Estimated by a model fitted to DFT

According to ML-estimated HSE06, a vacancy of Hf next to interstitial O in monoclinic HfO2 (space group P21/c) has an association energy for v_Hf(0) + O_i(0) → v_Hf–O_i(0) of 1.94 eV.